Approximate values from a learned model for real and hypothetical materials

We ran ML-r²SCAN+rVV10 on Pnma Sr3SiO(100) on Pm-3m TlCl(100) (remark: this method failed a lab check) and found that its ideal work of separation is 0.95 J m-2.
When K2PtCl4(111) on an AlN(10-10) substrate, coincidence cell 3 is calculated with ML-r²SCAN+rVV10 (remark: this method failed a lab check), the ideal work of separation is 0.78 J m-2.
We ran ML-r²SCAN+rVV10 on LaS(100) on a Ru2Si(001) substrate, coincidence cell 2 (remark: this method failed a lab check) and found that its ideal work of separation is 2.30 J m-2.
When BP(110) on a ScNi2(111) substrate is calculated with ML-r²SCAN+rVV10 (remark: this method failed a lab check), the ideal work of separation is 3.63 J m-2.
We ran ML-r²SCAN+rVV10 on P6/mmm LaCu2(10-11) on P4/mmm MnIr(110) (remark: this method failed a lab check) and found that its ideal work of separation is 3.33 J m-2.
When cubic C(111) on a BaI2(001) substrate is calculated with ML-r²SCAN+rVV10 (remark: this method failed a lab check), the ideal work of separation is 0.67 J m-2.
When P21/c Co2Al9(001) on P212121 BaSiO3(001) is calculated with ML-r²SCAN+rVV10 (remark: this method failed a lab check), the ideal work of separation is 1.00 J m-2.
When Hf(0001) on a Ba3TiS5(001) substrate is calculated with ML-r²SCAN+rVV10 (remark: this method failed a lab check), the ideal work of separation is 1.48 J m-2.
We ran ML-r²SCAN+rVV10 on SrS(100) on a TiGa3(001) substrate (remark: this method failed a lab check) and found that its ideal work of separation is 0.88 J m-2.
We ran ML-r²SCAN+rVV10 on Fe(100) on a Ba5Sb4(100) substrate (remark: this method failed a lab check) and found that its ideal work of separation is 1.52 J m-2.
When SrNbO3(100) on a BaZrO3(100) substrate, coincidence cell 3 is calculated with ML-r²SCAN+rVV10 (remark: this method failed a lab check), the ideal work of separation is 2.23 J m-2.
We ran ML-r²SCAN+rVV10 on P63mc BeO(11-20) on Pbam PbZrO3(100) (remark: this method failed a lab check) and found that its ideal work of separation is 0.54 J m-2.
We ran ML-r²SCAN+rVV10 on Ir2P(100) on a MgF2(100) substrate (remark: this method failed a lab check) and found that its ideal work of separation is 0.61 J m-2.
We ran ML-r²SCAN+rVV10 on RbHoS2(0001) on a Pr2O2Se(0001) substrate (remark: this method failed a lab check) and found that its ideal work of separation is 0.19 J m-2.
We ran ML-r²SCAN+rVV10 on Sc2Te3(001) on a BeS(110) substrate (remark: this method failed a lab check) and found that its ideal work of separation is 0.31 J m-2.
We ran ML-r²SCAN+rVV10 on SrNb4O6(001) on a Si(111) substrate (remark: this method failed a lab check) and found that its ideal work of separation is 1.56 J m-2.
When FeRh(100) on a hexagonal CdS(11-20) substrate is calculated with ML-r²SCAN+rVV10 (remark: this method failed a lab check), the ideal work of separation is 1.86 J m-2.
We ran ML-r²SCAN+rVV10 on VN(100) on an AlN(11-20) substrate (remark: this method failed a lab check) and found that its ideal work of separation is 1.94 J m-2.
We ran ML-r²SCAN+rVV10 on WN(0001) on a BaI2(100) substrate (remark: this method failed a lab check) and found that its ideal work of separation is 0.99 J m-2.
We ran ML-r²SCAN+rVV10 on Mg(0001) on a Li(110) substrate, coincidence cell 2 (remark: this method failed a lab check) and found that its ideal work of separation is 1.11 J m-2.
When Im-3m Nb(100) on P-4m2 Ga2AsP(112) [zincblende (110)], fit 2 is calculated with ML-r²SCAN+rVV10 (remark: this method failed a lab check), the ideal work of separation is 2.97 J m-2.
When VIr3(100) on a Nb3Te4(10-10) substrate is calculated with ML-r²SCAN+rVV10 (remark: this method failed a lab check), the ideal work of separation is 2.65 J m-2.
We ran ML-r²SCAN+rVV10 on tetragonal PbTiO3(100) on an AlInAs2(001) [zincblende (100)] substrate, coincidence cell 3 (remark: this method failed a lab check) and found that its ideal work of separation is 1.07 J m-2.
When Al(100) on a Ru(0001) substrate is calculated with ML-r²SCAN+rVV10 (remark: this method failed a lab check), the ideal work of separation is 4.69 J m-2.